crystal, space group, case, theory, remark, result
CuAu(101) on BiOCl(001) (matlockite structure), -, -, ML-r²SCAN+rVV10 with HSE06 band edges, -, φ_Bn 0.08 eV
SrSnPtAu, Amm2, -, ML-DFT (r2SCAN), -, predicted band-gap energy 0.00 eV
In in Cu at 900 K, -, -, ML-DFT (r2SCAN), -, free energy change per solute atom on segregation from the bulk to grain boundaries -0.54 eV
Nb2VIn3B6Mo2W, C2/c, "B migration by the vacancy mechanism, path: the easiest", ML-r²SCAN+rVV10 on a learned potential's paths, -, activation energy for migration 1.97 eV
InCdBr2F, "P21/m, #11", -, ML-r²SCAN+rVV10, -, formation energy per atom -1.34 eV per atom
AgCu5Na3O12, "Pm, #6", -, ML-DFT (r2SCAN), without LO-TO splitting, highest phonon wavenumber at q = 0 (without LO–TO splitting) 765 cm⁻¹
La3Sr2Si3O12F, "Ia-3, #206", -, ML-DFT (r2SCAN), -, static dielectric constant 12.7
Re/AlGaN2(000-1) interface, -, -, ML-r²SCAN with HSE06 band edges, this method failed a lab check, φ_Bn 1.66 eV
Nb3Cr2AlO12, "Pbam, #55", -, "ML-r²SCAN+U, with HSE06's ε∞", -, static dielectric constant 24.5
Tm4Li4Sr7BaO16, "Cc, #9", (1 0 0) surface plane, ML-r²SCAN+U+rVV10, 4f levels left out, ionization potential (IP) 3.84 eV
amorphous Hf73Si27 oxide, -, -, ML-r²SCAN+rVV10, a learned potential made the glass, mass per unit volume 7.44 g cm⁻³
BiSc0.5Al0.5O3/SrSnO3 (substrate: GdScO3(001)), -, -, an ML model of a dielectric-dependent hybrid + spin-orbit coupling, this method failed a lab check, valence band offset (BiAl0.5Sc0.5O3 relative to SrSnO3) 1.39 eV
BaTiO3(100) [P4mm]/GaS(0001) [P63/mmc] interface, -, -, ML-r²SCAN+rVV10 with HSE06 band edges, -, valence band offset (BaTiO3 relative to GaS) -0.76 eV
BiOI in bilayer form, -, -, ML-r²SCAN+rVV10, this method failed a lab check, ideal work of separation 0.270 J/m^2
antimony (Sb), "R-3m, #166", Ru in dilute solid solution, ML-r²SCAN+rVV10, -, enthalpy of solution from the pure element 1.32 eV
monolayer ZrNCl supported on Cr(110), -, -, ML-r²SCAN+rVV10 with HSE06 band edges, this method failed a lab check, φ_Bn -0.08 eV
AuAgPd3, "P21/m, #11", (1 0 0) surface plane, ML-r²SCAN+rVV10, -, work function φ 5.03 eV
YSc2S3, Immm, -, ML-DFT (r2SCAN), without LO-TO splitting, highest phonon wavenumber at q = 0 (without LO–TO splitting) 326 cm⁻¹
InGa15As16, P3m1, -, ML-DFT (r2SCAN), without LO-TO splitting, highest phonon wavenumber at q = 0 (without LO–TO splitting) 276 cm⁻¹
Fe2ScYO6, "P-3m1, #164", -, ML-DFT (r2SCAN), -, predicted band-gap energy 1.33 eV
Ni(111) on Re-ended ReB2(0001) (rhenium diboride structure), -, -, ML-r²SCAN+rVV10, this method failed a lab check, work of separation W_sep 5.14 J/m^2
HfY4Ba3Se11, "P21, #4", -, ML-hybrid DFT (HSE06), -, electronic contribution to the dielectric constant 6.08
"Si-Y-O-N glass (cation ratio Si:Y = 89:11, N/(N+O) = 0.18)", -, -, ML-hybrid DFT (HSE06), a learned potential made the glass, predicted bandgap energy with band tails included 4.83 eV
amorphous Si39In32Zr29 oxide, -, -, ML-r²SCAN+rVV10, a learned potential made the glass, mass per unit volume 4.62 g cm⁻³